Estimated by a model fitted to DFT

ML-predicted r2SCAN+rVV10 gives Fe(110) on Y2SiO5(−111) (X2 oxyorthosilicate structure) (remark: this method failed a lab check: a work of adhesion's change between two substrates) a work of separation (WoS) of 1.38 J/m^2.

ML-predicted r2SCAN+rVV10 gives C2/c Ba2ZnO3(010) on Cmcm BaPdS2(110) a work of interfacial separation of 0.61 J/m^2.

ML-predicted r2SCAN+rVV10 predicts that a film of TiSi$_{2}$(010) (Fddd) on Ta(100) (Im$\bar{3}$m) has a work of interfacial separation of 4.2 J/m^2.

ML-predicted r2SCAN+rVV10 gives Cmcm YGe3(010) on I-42d CuInSe2(110) (remark: this method failed a lab check: work of separation) a work of interfacial separation of 1.67 J/m^2.

ML-predicted r2SCAN+rVV10 gives a film of PbF$_{2}$(111) (Fm$\bar{3}$m) on RbErS$_{2}$(0001) (R$\bar{3}$m) a work of interfacial separation of 0.28 J/m^2.

ML-predicted r2SCAN+rVV10 predicts that a film of SrGa$_{4}$(103) (I4/mmm) on FePt(001) (P4/mmm) has a work of interfacial separation of 3.47 J/m^2.

ML-predicted r2SCAN+rVV10 gives a film of InN(11$\bar{2}$0) (P6$_{3}$mc) on GaSb(110) (F$\bar{4}$3m) a work of interfacial separation of 1.36 J/m^2.

ML-predicted r2SCAN+rVV10 gives Pm-3m CuAu3(111) on P63/mmc Na3As(0001) (remark: this method failed a lab check: work of separation) a work of interfacial separation of 1.06 J/m^2.

ML-predicted r2SCAN+rVV10 predicts that a film of TmIn$_{3}$(110) (Pm$\bar{3}$m) on Nb$_{3}$Pt(110) (Pm$\bar{3}$n) has a work of interfacial separation of 3.21 J/m^2.

ML-predicted r2SCAN+rVV10 gives a film of Ti$_{3}$AlC(111) (Pm$\bar{3}$m) on NaBr(110) (Fm$\bar{3}$m) (remark: this method failed a lab check: work of separation) a work of interfacial separation of 0.8 J/m^2.

ML-predicted r2SCAN+rVV10 predicts that a film of V$_{8}$N(100) (P4$_{2}$/mnm) on BiInO$_{3}$(100) (Pna2$_{1}$) (remark: this method failed a lab check: work of separation) has a work of interfacial separation of 4.1 J/m^2.

ML-predicted r2SCAN+rVV10 predicts that a film of Au(110) (Fm$\bar{3}$m) on LaCu$_{2}$(10$\bar{1}$1) (P6/mmm) has a work of interfacial separation of 2.94 J/m^2.

ML-predicted r2SCAN+rVV10 gives a film of Mg$_{3}$Nb$_{6}$O$_{11}$(0001) (P$\bar{3}$m1) on HfO$_{2}$(111) (Fm$\bar{3}$m) a work of interfacial separation of 1.39 J/m^2.

ML-predicted r2SCAN+rVV10 gives a film of Cr$_{3}$C(001) (Pnma) on NiSi(011) (Pnma) a work of interfacial separation of 5.05 J/m^2.

ML-predicted r2SCAN+rVV10 gives Fm-3m Au(100) on Pm-3m FeRh(100) a work of interfacial separation of 4.63 J/m^2.

ML-predicted r2SCAN+rVV10 gives a film of Ru$_{2}$Si(001) (Pnma) on Ti$_{6}$Ge$_{5}$(010) (Ibam) a work of interfacial separation of 4.26 J/m^2.

ML-predicted r2SCAN+rVV10 gives a film of Zr(0001) (P6$_{3}$/mmc) on GeSb$_{2}$Te$_{4}$(0001) (R$\bar{3}$m) (remark: this method failed a lab check: work of separation) a work of interfacial separation of 1.94 J/m^2.

ML-predicted r2SCAN+rVV10 gives a film of ZrPtGe(001) (Pnma) on RbO(011) (Immm) (remark: this method failed a lab check: work of separation) a work of interfacial separation of 0.6 J/m^2.

ML-predicted r2SCAN+rVV10 gives a film of HfSiS(001) (P4/nmm) on Nb$_{3}$Te$_{4}$(10$\bar{1}$0) (P6$_{3}$/m) a work of interfacial separation of 1.07 J/m^2.

ML-predicted r2SCAN+rVV10 gives a film of ZrRh$_{3}$(110) (Pm$\bar{3}$m) on CaGeN$_{2}$(110) (I$\bar{4}$2d) (remark: this method failed a lab check: work of separation) a work of interfacial separation of 2.84 J/m^2.

ML-predicted r2SCAN+rVV10 gives a film of Pt$_{3}$Ge(211) (I4/mcm) on Ru(0001) (P6$_{3}$/mmc) a work of interfacial separation of 4.06 J/m^2.

ML-predicted r2SCAN+rVV10 gives a film of YGe(001) (Cmcm) on SrAgP(10$\bar{1}$0) (P6$_{3}$/mmc) (remark: this method failed a lab check: work of separation) a work of interfacial separation of 1.15 J/m^2.

ML-predicted r2SCAN+rVV10 gives a film of Ta(100) (Im$\bar{3}$m) on Li$_{2}$Te(111) (Fm$\bar{3}$m) (remark: this method failed a lab check: work of separation) a work of interfacial separation of 0.99 J/m^2.

ML-predicted r2SCAN+rVV10 predicts that a film of FeNi$_{3}$(100) (Pm$\bar{3}$m) on Co$_{2}$MnGe(111) (Fm$\bar{3}$m) has a work of interfacial separation of 4.96 J/m^2.

ML-predicted r2SCAN+rVV10 predicts that R-3m Ti5Al2C3(0001) on R-3 ZnTiO3(0001) (remark: this method failed a lab check: work of separation) has a work of interfacial separation of 3.29 J/m^2.

ML-predicted r2SCAN+rVV10 gives Fm-3m TaN(100) on I41/a HfGeO4(001) (remark: this method failed a lab check: work of separation) a work of interfacial separation of 1.79 J/m^2.

ML-predicted r2SCAN+rVV10 gives Nb(110)/CaO(001) (remark: this method failed a lab check: a work of adhesion's change between two substrates) a work of separation (WoS) of 1.13 J/m^2.

ML-predicted r2SCAN+rVV10 gives a film of HfB$_{12}$(111) (Fm$\bar{3}$m) on MoSi$_{2}$(110) (I4/mmm) a work of interfacial separation of 4.17 J/m^2.

ML-predicted r2SCAN+rVV10 predicts that a film of LiGa(100) (Fd$\bar{3}$m) on MgO(100) (Fm$\bar{3}$m) (remark: this method failed a lab check: work of separation) has a work of interfacial separation of 0.7 J/m^2.

ML-predicted r2SCAN+rVV10 gives a film of HfZrO$_{4}$(110) (P$\bar{1}$) [baddeleyite (110)] on BaHI(001) (P4/nmm) a work of interfacial separation of 0.32 J/m^2.

ML-predicted r2SCAN+rVV10 predicts that a film of CoSi(110) (P2$_{1}$3) on RbHoSe$_{2}$(10$\bar{1}$4) (R$\bar{3}$m) (remark: this method failed a lab check: work of separation) has a work of interfacial separation of 0.81 J/m^2.

ML-predicted r2SCAN+rVV10 gives a film of Mo$_{3}$Si(100) (Pm$\bar{3}$n) on Ba$_{2}$ZnSb$_{2}$(010) (Ibam) (remark: this method failed a lab check: work of separation) a work of interfacial separation of 1.78 J/m^2.